Estimates for ideal, clean interfaces

When Fm-3m PrH2(110) on Cmcm ScGe2(010) is calculated with ML-estimated r2SCAN+rVV10, the work per unit area to separate the interface into two free surfaces is 1.95 J/m².

We ran ML-estimated r2SCAN+rVV10 on LuMg(100)/YZn(100) and found that its work per unit area to separate the interface into two free surfaces is 3.33 J/m².

When FePd(101)/Pt(111) is calculated with ML-estimated r2SCAN+rVV10, the work per unit area to separate the interface into two free surfaces is 4.2 J/m².

We ran ML-estimated r2SCAN+rVV10 on P-6m2 TaN(10-10) on P63/mmc V2AlC(0001) and found that its work per unit area to separate the interface into two free surfaces is 4.68 J/m².